ML estimates for known or invented materials (not first-principles results):

When amorphous W₂₀Te₁₅S₆₅ (at.%) is calculated with ML-DFT-r2SCAN (remark: a learned potential made the glass), the static relative permittivity is 11.8.
We ran ML-DFT-r2SCAN on amorphous Al₂O₃–BaO (44.9 mol% Al₂O₃, 55.1 mol% BaO) (remark: a learned potential made the glass) and found that its static relative permittivity is 11.1.
We ran ML-DFT-r2SCAN on amorphous Ta71Ag20In9 oxide (remark: a learned potential made the glass) and found that its static relative permittivity is 19.7.
We ran ML-DFT-r2SCAN on amorphous In₂O₃-WO₃ (molar ratio 62.6:37.4) (remark: a learned potential made the glass) and found that its static relative permittivity is 16.7.
We ran ML-DFT-r2SCAN on amorphous Nb₂O₅–SiO₂–ZrO₂ (41.8 mol% Nb₂O₅, 31.2 mol% SiO₂, 27 mol% ZrO₂) (remark: a learned potential made the glass) and found that its static relative permittivity is 16.2.
We ran ML-DFT-r2SCAN on amorphous Si79Ca12Zr9 oxide (remark: a learned potential made the glass) and found that its static relative permittivity is 5.69.
We ran ML-DFT-r2SCAN on amorphous As75B17Sc8 oxide (remark: a learned potential made the glass) and found that its static relative permittivity is 8.0.
When amorphous Al₀.₅₄Si₀.₃Y₀.₁₆O₀.₆₆N₀.₆₆ is calculated with ML-DFT-r2SCAN (remark: a learned potential made the glass), the static relative permittivity is 10.8.
When amorphous SiO₂–Ta₂O₅ (86.4 mol% SiO₂, 13.6 mol% Ta₂O₅) is calculated with ML-DFT-r2SCAN (remark: a learned potential made the glass), the static relative permittivity is 5.79.
We ran ML-DFT-r2SCAN on amorphous Ge17P14Se69 (remark: a learned potential made the glass) and found that its static relative permittivity is 8.6.
We ran ML-DFT-r2SCAN on amorphous La₂O₃–Nb₂O₅–MgO (44.2 mol% La₂O₃, 32.7 mol% Nb₂O₅, 23 mol% MgO) (remark: a learned potential made the glass) and found that its static relative permittivity is 22.4.
When amorphous TeO₂–Ta₂O₅ (81 mol% TeO₂, 19 mol% Ta₂O₅) is calculated with ML-DFT-r2SCAN (remark: a learned potential made the glass), the static relative permittivity is 22.8.